Approximate values from a learned model for materials that may not exist (not simulated directly).

ML-r2SCAN+U run on sodium yttrium bismuth oxide Na4Y3BiO8 in #166 finished: G-modulus = 54 GPa
ML-r2SCAN+U run on sodium iron oxide Na7Fe5O12 in #5 finished: estimated energy gap = 0.90 eV
ML-r2SCAN run on amorphous tungsten-yttrium-silicon (37 at.% W, 14 at.% Y and 49 at.% Si) (remark: a learned potential made the glass) finished: energy of formation = -0.12 eV per atom
ML-r2SCAN+rVV10 with HSE06 band edges run on MgCl2(0001) [P-3m1]/ZnSnAs2(110) [I-42d] heterojunction finished: valence band step from ZnSnAs2 to MgCl2 = -3.88 eV